compound & space group & functional & SOC-induced valence-band spin splitting [meV] \\
\hline
CeCl6NaTl & P-31c & ML-r2SCAN + spin-orbit coupling & 0.0 \\
Ag2F7Rb & C2/c & ML-r2SCAN + spin-orbit coupling & 0.0 \\
Ge3N4Na & Aea2 & ML-r2SCAN + spin-orbit coupling & 0.0 \\
GeOF2 & P21 & ML-r2SCAN + spin-orbit coupling & 0.2 \\
BrCl7PbRb6 & R-3m & ML-r2SCAN + spin-orbit coupling & 0.0 \\
GeO32Ti7Zn16 & C2/m & ML-r2SCAN + spin-orbit coupling & 0.0 \\
Cd(IO3)2 & P21/c & ML-r2SCAN + spin-orbit coupling & 0.0 \\
Li4S12Ti5 & P-1 & ML-r2SCAN + spin-orbit coupling & 0.0 \\